Surrogate-model predictions

{"compound": "bixbyite Y2O3", "system": "vacancy on the O sublattice and K substituting for Y side by side", "method": "ML-predicted HSE06", "complex binding energy, K_Y(-2) + v_O(0) → K_Y–v_O(-2) [eV]": 0.29}
{"compound": "c-BN", "system": "single Ti atom replacing B next to the F_N substitutional defect", "method": "ML-predicted HSE06", "binding energy (attraction positive) for F_N(-2) + Ti_B(-1) → F_N–Ti_B(-3) [eV]": 3.18}
{"compound": "diamond cubic Si", "system": "complex of Ag on the Si site and a Pd atom occupying a Si site", "method": "ML-predicted HSE06", "energy gain upon Ag_Si(0) + Pd_Si(+1) → Ag_Si–Pd_Si(+1) [eV]": 1.55}
{"compound": "α-quartz SiO2", "space_group": "P3221", "system": "complex of P in place of one Si atom and a Li_i interstitial", "method": "ML-predicted HSE06", "binding energy (positive if they attract) (P_Si(-1) + Li_i(+1) → P_Si–Li_i(0)) [eV]": 2.1}